Estimated by a model fitted to DFT

Task: estimate the surrogate r²SCAN+rVV10 result for SrSn(010) (Cmcm) with a CoSn2(110) (I4/mcm) overlayer.
Answer: work of separation 1.32 J/m²

Q: What does surrogate r²SCAN+rVV10 give for LaCd(110) (Pm-3m) with an Os(10-10) (P63/mmc) overlayer?
A: The work of separation is 3.63 J/m².

Task: estimate the surrogate r²SCAN+rVV10 result for P6/mmm BaAg5(11-21) on Fm-3m Al(111).
Answer: work of separation 1.76 J/m²

Q: What does surrogate r²SCAN+rVV10 give for Ac2O3(0001) (P-3m1) with a CoGe(110) (C2/m) overlayer (remark: this method failed a lab check: work of separation)?
A: The work of separation is 1.35 J/m².

Q: What does surrogate r²SCAN+rVV10 give for P4132 Ta3Al2C(110) on Pm-3n Mo3Ge(110)?
A: The work of separation is 5.36 J/m².

Task: estimate the surrogate r²SCAN+rVV10 result for Be2C(111) (Fm-3m) with a Mo2C(010) (Pbcn) overlayer (remark: this method failed a lab check: work of separation).
Answer: work of separation 2.57 J/m²

Q: What does surrogate r²SCAN+rVV10 give for MgTe2O5(001) (Pbcn) with a Nb3Sn(110) (Pm-3n) overlayer (remark: this method failed a lab check: work of separation)?
A: The work of separation is 4.78 J/m².

Q: What does surrogate r²SCAN+rVV10 give for La(111) on BN(0001) (layered boron nitride structure) (remark: this method failed its lab check)?
A: The work of separation is 0.33 J/m².

Q: What does surrogate r²SCAN+rVV10 give for La4Ti3O12(0001) (R-3) with an Al(100) (Fm-3m) overlayer (remark: this method failed a lab check: work of separation)?
A: The work of separation is 0.85 J/m².

Task: estimate the surrogate r²SCAN+rVV10 result for Cu2ZnSiS4(010) (Pmn21) with a Pt2Ge3(100) (Pnma) overlayer (remark: this method failed a lab check: work of separation).
Answer: work of separation 1.16 J/m²

Q: What does surrogate r²SCAN+rVV10 give for Na(100) (Im-3m) with an Ir(100) (Fm-3m) overlayer?
A: The work of separation is 2.04 J/m².

Task: estimate the surrogate r²SCAN+rVV10 result for HfC(100) (Fm-3m) with a NbAs(103) (I41md) overlayer.
Answer: work of separation 1.53 J/m²